- Zn2SrO3 (space group Cmc21): ML-HSE06 net magnetization 0.000 Bohr magnetons per atom
- Zr2NiPd3Al2 (space group P3m1): ML-r2SCAN longitudinal sound velocity 5.46 km s⁻¹
- Y3MnGaS7 (space group P63): ML-r2SCAN max. phonon frequency 405 cm^-1
- FeYCa2Sr (space group P4/mmm): ML-r2SCAN product of electrical resistivity ρ and carrier mean free path λ 35.1 ×10⁻¹⁶ Ω m²